Surrogate-model predictions (not calculations).

Q: What does ML-r²SCAN give for Y3Ta4In2 (R-3)?
A: The maximum phonon gap is 0 cm^-1.

Task: estimate the ML-r²SCAN+rVV10 result for monoclinic VB₁₂RuO₁₉F₇ (Cm, monoclinic).
Answer: predicted minimum direct energy gap 1.5 eV

Q: What does ML-r²SCAN+rVV10 with HSE06 band edges give for a RbCl(100)/InAs(100) heterostructure?
A: The band offset CBM(film) − CBM(substrate) is 2.5 eV.

Task: estimate the ML-r²SCAN result for monoclinic Sr₂PtAs₂ (C2/m, monoclinic).
Answer: reflectance at 650 nm 37 %

Task: estimate the ML-r²SCAN+rVV10 with HSE06 band edges result for a Sn dopant on a Sb site in cubic ordered In₀.₂₅Ga₀.₇₅Sb₀.₈₇₅As₀.₁₂₅ (P4̄3m, cubic) (defect formation energy minimized over growth conditions) (remark: further charges may be stable).
Answer: formation energy in the 0 charge state with the Fermi level at the valence band maximum 0.5 eV

Q: What does ML-r²SCAN+rVV10 and r²SCAN give for orthorhombic CO₃Br (P2₁2₁2₁, orthorhombic)?
A: The max. longitudinal piezo coefficient e is 0.1 C/m².

Task: estimate the ML-r²SCAN with HSE06 band edges result for antisite Sc on the Ga sublattice in hexagonal ScGaCO (P6₃mc, hexagonal) (defect formation energy minimized over growth conditions) (remark: further charges may be stable).
Answer: formation energy in the 0 charge state with the Fermi level at the valence band maximum 1.4 eV

Q: What does ML-r²SCAN give for orthorhombic CaCrSi₂ (Cmcm, orthorhombic)?
A: The ε″ (interband, 1.25 eV) is 18.

Q: What does ML-r²SCAN give for monoclinic Ti₃Ni₄Sb₄ (C2, monoclinic)?
A: The k²_max (thickness-shear mode) is 1 %.

Q: What does ML-r²SCAN give for trigonal ordered Ga₀.₅Sc₀.₅N (P3m1, trigonal)?
A: The ε_ionic is 14.

Q: What does ML-r²SCAN give for cubic Pd₇Ge (Fm3̄m, cubic)?
A: The elastic constant C44 is 62 GPa.

Task: estimate the ML-r²SCAN result for hexagonal LaAl₃Ni₂ (P6/mmm, hexagonal).
Answer: elastic constant C11 178 GPa